Surrogate-model predictions

P4_2/mnm CoGa3(111)/P6/mmm ScB2(10-11); surrogate r2SCAN+rVV10; ideal work of separation (W_sep): 2.56 J/m^2